Surrogate-model predictions

| Compound | Case | Method | Remark | (3+/1+) defect level above the top of the valence band [eV] |
|---|---|---|---|---|
| monoclinic hafnia | complex formed by potassium on the hafnium site and carbon on the oxygen site | ML-estimated HSE06 | shallow levels aren't counted | 2.36 |